# Output of a DFT surrogate for known or invented materials

1. amorphous Al0.5B0.5O0.91N0.39 deposited on 4H-SiC: ML-r2SCAN with hybrid band edges (remark: a learned potential made the glass; this method failed a lab check) conduction band offset E_c(Al0.5B0.5O0.91N0.39) − E_c(4H-SiC) 1.8 eV